| compound | functional | remark | ΔEf [eV/atom] |
|---|---|---|---|
| amorphous Ni57Si43 oxide | ML-r2SCAN+rVV10 | a learned potential made the glass | -2.37 |